compound, space group, functional, remark, result
Sr3BaAg, C2/m, ML-DFT (r2SCAN), -, plasma frequency ωp 1.83 eV
Er5Ga3 on a Ga2AsP(001) substrate, -, ML-DFT (r2SCAN), -, areal energy density of the interface -1.34 J/m^2
non-crystalline Ge40S40Ga14Te6, -, ML-r2SCAN+D3, a learned potential made the glass, form. energy -0.23 eV/atom
Ni3Ga2CdLa4GeN, "Pm-3m, cubic", ML-DFT (r2SCAN), -, room-temperature resistivity 89 μΩ-cm